At the ML-r²SCAN level, Rb₃TeClO₈ in R3m shows a maximum longitudinal piezoelectric voltage coefficient of 129 mV m/N.
At the ML-r²SCAN level, TbLa₂As₂ in I4/mmm shows a stiffness coefficient c66 of 47.4 GPa.